Surrogate-model predictions

* R-3m NaYS2(0001) on Fd-3m Ge(100): ML-estimated r2SCAN+rVV10 work of separation (WoS) 0.46 J m⁻²
* W2C(010) (Pbcn) covered by HfRu(111) (Pm-3m): ML-estimated r2SCAN+rVV10 work of separation (WoS) 5.03 J m⁻²
* W(110) (Im-3m) covered by LaCuO3(11-20) (R-3c): ML-estimated r2SCAN+rVV10 work of separation (WoS) 4.83 J m⁻²
* BaCu2O2(100) (I4_1/amd) covered by MoN(11-20) (P6_3mc): ML-estimated r2SCAN+rVV10 (remark: this method failed a lab check: work of separation) work of separation (WoS) 1.64 J m⁻²
* Ca3PN(110) (Pm-3m) covered by ZrRu(100) (Pm-3m): ML-estimated r2SCAN+rVV10 (remark: this method failed a lab check: work of separation) work of separation (WoS) 1.84 J m⁻²
* Ag(111) (Fm-3m) covered by TmMg(100) (Pm-3m): ML-estimated r2SCAN+rVV10 work of separation (WoS) 2.38 J m⁻²
* GaSe(0001) (P-6m2) covered by Co2AlSi2(01-11) (P-3m1): ML-estimated r2SCAN+rVV10 (remark: this method failed a lab check: work of separation) work of separation (WoS) 0.38 J m⁻²
* TbN(100) (Fm-3m) covered by Cu(100) (Fm-3m): ML-estimated r2SCAN+rVV10 (remark: this method failed a lab check: work of separation) work of separation (WoS) 1.79 J m⁻²
* Pd(110) (Fm-3m) covered by PdCoO2(01-12) (R-3m): ML-estimated r2SCAN+rVV10 work of separation (WoS) 2.24 J m⁻²
* P63/mmc Ru(10-11) on C2/m NbAs2(20-1): ML-estimated r2SCAN+rVV10 work of separation (WoS) 3.94 J m⁻²
* P63/mmc RhTe(10-11) on Pmmn Cu3Al(100): ML-estimated r2SCAN+rVV10 work of separation (WoS) 2.09 J m⁻²
* BiVO4(010) (C2/c) covered by K3OI(100) (Pm-3m): ML-estimated r2SCAN+rVV10 work of separation (WoS) 1.63 J m⁻²
* MgO(100) (Fm-3m) covered by Cr(100) (Im-3m): ML-estimated r2SCAN+rVV10 (remark: this method failed a lab check: work of separation) work of separation (WoS) 2.23 J m⁻²
* SrF2(111) (Fm-3m) covered by Na(110) (Im-3m): ML-estimated r2SCAN+rVV10 (remark: this method failed a lab check: work of separation) work of separation (WoS) 0.29 J m⁻²
* Ta2Te3(20-1) (C2/m) covered by TaTe4(100) (P4/mcc): ML-estimated r2SCAN+rVV10 work of separation (WoS) 0.28 J m⁻²
* TeO3(01-12) (R-3c) covered by HfMo2(110) (Fd-3m): ML-estimated r2SCAN+rVV10 (remark: this method failed a lab check: work of separation) work of separation (WoS) 7.55 J m⁻²